C6H2N3Cl3(001) surface [P21] was studied in ML-r2SCAN+rVV10, where its surface energy equals 0.1 J/m2.
Within ML-r2SCAN+rVV10, the (010) surface of RbZnSnCl5 [C2/c] is found to have a surface energy of 0.2 J/m2.
silver gallium diselenide(100) surface [Pmn21] was studied in ML-r2SCAN meta-GGA, where its surface energy equals 0.2 J/m2.
TlSn2PS4(01-15) surface [R3m] was studied in ML-r2SCAN meta-GGA, where its surface energy equals 0.2 J/m2.
Within ML-r2SCAN meta-GGA, the (101) surface of TaAl7 [P4/mmm] is found to have a surface energy of 1.2 J/m2.
LiBiOS(102) surface [P4/nmm] was studied in ML-r2SCAN+rVV10, where its surface energy equals 0.6 J/m2.
Within ML-r2SCAN+rVV10, ordered Rb0.25Li0.75Sn2Br5(0001) surface [R-3m] is found to have a surface energy of 0.1 J/m2.
Within ML-r2SCAN meta-GGA, AgMgAlTe3(31-1) surface [Cm] is found to have a surface energy of 0.3 J/m2.
Within ML-r2SCAN+rVV10, the (0001) surface of HgSb3 [R-3m] is found to have a surface energy of 0.4 J/m2.
BaAuSnTe3(10-1) surface [P21/m] was studied in ML-r2SCAN+rVV10, where its surface energy equals 0.4 J/m2.
SrCeCuTaO6(100) surface [P-1] was studied in ML-r2SCAN meta-GGA, where its surface energy equals 0.8 J/m2.
Within ML-r2SCAN+rVV10, Sn8O11(130) surface [Pbcm] is found to have a surface energy of 0.5 J/m2.